Estimates, from a fitted model

Columns: ML-estimated total thermal conductivity [W/(m K)]; ML-estimated atomic volume [Å³/atom]; ML-estimated enthalpy of formation [eV/atom]; ML-estimated Hill shear modulus [GPa]; ML-estimated volume modulus [GPa]
PdBiSGe2: 10.4, 21, -0.33, 22.6, 70
NbHoBa2O6: 3.00, 15.0, -3.43, 84, 148
Nb2Al2Rb2O9: 1.77, 15.5, -2.96, 40.3, 72
PO2: 5.0, 13.5, -2.17, 18.0, 25.5
TlAsO2: 1.60, 18.6, -1.16, 13.1, 24.2
SrCuC2O6: 2.45, 11.9, -1.90, 29.0, 68
Zr4CrBi2: 2.63, 22, -0.47, 44.9, 97
tetragonal Y0.98Al0.02PO4 (#141): 9.9, 11.9, -3.42, 65, 147
SeS2: 2.19, 26, 0.00, 7.3, 10.8
Mn2Te7: 1.40, 30, -0.29, 20.4, 29.2
WZr5C6: 19.6, 12.4, -0.89, 179, 240
KDyW2Se8: 1.14, 27, -0.83, 11.9, 26.0
K3VSe4: 0.87, 31, -1.14, 6.7, 17.7
BiZnPd: 28.8, 20, -0.33, 22.6, 90
ErSr4B3O10: 1.56, 13.5, -3.25, 41.0, 81
ZnFe1.982Ga0.018O4: 7.4, 10.6, -1.77, 64, 175